ML estimates for real and hypothetical materials (not calculations).

compound & space group & system & method & result \\
\hline
In$_2$Nb$_6$VCl$_{18}$ (indium niobium vanadium chloride) & R$\bar{3}$, #148 & 300 K & ML-r2SCAN+U & off-diagonal contribution to lattice thermal conductivity in percent 36.3 \\
La$_2$Pt$_3$Al$_4$Ge (lanthanum platinum aluminum germanide) & R3c, #161 & - & ML-r²SCAN & imaginary part of the interband dielectric function at 5 eV 8.48 \\